{"compound": "Cu6Ge5Pt2", "space_group": "Cmce", "method": "ML-DFT (r2SCAN)", "remark": "without LO-TO splitting", "highest optical phonon frequency at Γ [cm^-1]": 260}